Q: What does ML-r2SCAN give for the Na$_2$RuO$_4$ (111) surface [Fddd]?
A: The surface energy is 0.3 J/m².